Source of all values: a machine-learned model estimating the named method's output, not calculations or measurements. Some random noise has been added.

For the binding energy (cost of moving the two defects far apart, all species neutral) for a defect pair in monolayer WSe2 with Na on the W sublattice next to one Au atom adsorbed on the sheet, the estimated HSE06 value is 1.43 eV.
Going by estimated HSE06, the neutral-state binding energy for substitutional Te on the As site and a single Ru atom replacing In side by side in In0.5Ga0.5As, with In and Ga in alternate (001) planes (the real alloy is mostly random) should be 0.4 eV.
Next is a single Be atom replacing Si and O occupying one C site on neighbouring sites in 3C-SiC, where estimated HSE06 puts the neutral complex binding energy at 4.4 eV.
We consider the 1NN complex of the Te-on-O substitution with As substituting for O in wurtzite BeO (remark: all defects neutral), for which the estimated HSE06 defect-pair binding energy is 1.9 eV.
According to estimated HSE06, the association energy (energy released on pairing, with all species neutral) for Sn at a site normally held by Ge next to a vacancy left by a missing O atom in quartz-type GeO2 equals 0.7 eV.
For the nearest-neighbour pair of substitutional Ti on the Ge site and Bi occupying one O site in quartz-type GeO2, we find the estimated HSE06 association energy (energy released on pairing, with all species neutral) to be about -0.4 eV.
Question: For the Sb_C substitutional defect and substitutional Ni on the Si site side by side in SiC (F-43m), what is the pair binding strength (energy by which the neutral pair lies below its separate neutral constituents) in estimated HSE06? Answer: 3.61 eV.
Estimated HSE06 pair binding energy (energy of the isolated neutral defects minus that of the neutral pair) for the first-neighbour pair formed by substitutional Ba on the Zr site and one Fe atom in place of a host Zr atom in monoclinic ZrO2: about 0.46 eV.
Density functional theory with estimated HSE06 puts the complex binding energy (sum of the two neutral formation energies minus that of the neutral pair) for a defect pair in ZnS (F-43m) with C substituting for Zn next to Br substituting for S at about 1.52 eV.
Our estimated HSE06 estimate of the neutral-pair binding energy for an interstitial N atom trapped at a vacancy left by a missing Te atom in zinc-blende ZnTe is 4.76 eV.
Estimated HSE06 predicts the pair dissociation energy (energy needed to split the neutral pair into isolated neutral defects) for an interstitial Cr atom immediately neighbouring Te on the O sublattice in monoclinic HfO2 to be -0.1 eV.
We report the estimated HSE06 neutral-pair binding energy for one N atom in place of a host O atom and a single Hf vacancy on neighbouring sites in monoclinic HfO2 as 2.4 eV.
For a defect pair in zinc-blende AlAs with one Mg atom in place of a host Al atom next to Te substituting for As, the estimated HSE06 binding energy (cost of moving the two defects far apart, all species neutral) is 2.55 eV.
With estimated HSE06, the pairwise binding energy for bixbyite Sc2O3 with one P atom in place of a host O atom sitting right next to a single Co interstitial (remark: all defects neutral) is 4.1 eV.
